Rough figures, taken from calculations and perturbed at random

{"formula": "polar orthorhombic HfO2", "case": "Ta atom occupying a Hf site", "xc": "approximate HSE06", "remark": "some electrons of Ta_Hf(-4) may be the host's own; some electrons of Ta_Hf(-5) may be the host's own; Ta_Hf(-5) may not be converged", "-4/-5 level, VBM-referenced [eV]": 5.37}
{"formula": "β-Ga2O3", "sg": "C2/m", "case": "Ti on Ga's site", "xc": "approximate HSE06", "ε(+1/0) referenced to the valence band edge [eV]": 3.92}